Approximate values from a learned model for materials that may not exist:

ML-r2SCAN+rVV10 with HSE06 band edges run on ordered Zn0.125Mg0.875Te (#216), Ag dopant on a Mg site, under the most favorable growth conditions for the defect (remark: further charges may be stable) finished: formation energy ΔEf with the Fermi level at the center of the bandgap = 0.30 eV
ML-DFT (r2SCAN) run on Fe3Cu electrode on a-HfSiO4 (remark: a learned potential made the glass) finished: unrelaxed Wad = 1.04 J m-2
ML-DFT (r2SCAN) run on Mg3Ga12As4P8S3 (#1), temperature: 300 finished: directionally averaged lattice thermal conductivity κl at room temperature for a monoisotopic composition (Peierls–Boltzmann equation, r2SCAN) = 21.7 W m-1 K-1
an ML model of a dielectric-dependent hybrid with spin–orbit coupling run on junction between β-Ga2O3 and β-Al0.25In0.5Ga1.25O3, pseudomorphic on β-Al0.25In0.25Ga1.5O3(001) (remark: this method failed a lab check) finished: conduction-band edge of β-Al0.25In0.5Ga1.25O3 above that of β-Ga2O3 = -0.12 eV
ML-r2SCAN+D3 run on amorphous As46Se46Te8 (remark: a learned potential made the glass) finished: predicted electronic band gap ignoring tail states = 1.53 eV
ML-r2SCAN+rVV10 run on Pd5GeI2 bilayer (remark: this method failed a lab check) finished: work of separation = 0.396 J m-2
ML-DFT (r2SCAN) run on Cs2MgH4 (Pnma), (410) surface finished: valence band maximum below the vacuum level = 4.41 eV
an ML model of a dielectric-dependent hybrid with spin–orbit coupling run on LaLuO3/KNb0.25Sb0.75O3 on PbSnO3(001) (remark: this method failed a lab check) finished: conduction-band edge of KNb0.25Sb0.75O3 above that of LaLuO3 = -4.04 eV
ML-DFT (r2SCAN) run on Ca6CuGa2 (#71) finished: ΔHf = -0.22 eV per atom
ML-DFT (r2SCAN) run on MgZn5CdAs6O22 (#2) finished: low-frequency dielectric constant = 10.6
ML-r2SCAN+rVV10 run on amorphous Si73Mo22N5 at 2.417 g/cm³ (remark: a learned potential made the glass) finished: E-modulus = 147 GPa
ML-DFT (r2SCAN) run on LuNi4Cd (#216) finished: plasma energy = 3.76 eV
ML-DFT (r2SCAN) run on Na3Ga(LiPO4)(PO4)(OLi) (#12), (1 0 0) surface plane, from the bulk band edges finished: valence band maximum below the vacuum level = 5.82 eV
ML-r2SCAN+rVV10 run on Sr3Ca2Ir6B6 (#139) finished: predicted energy gap = 0.00 eV
ML-r2SCAN with HSE06's shift run on amorphous Si87Ge13 oxynitride with 72% N (remark: a learned potential made the glass; this method failed a lab check) finished: predicted optical band gap Eg from the Tauc plot = 4.36 eV
ML-r2SCAN+rVV10 run on Mg2CdZnSe4(1 0 1) surface (#121) finished: surface energy σ = 0.69 J m-2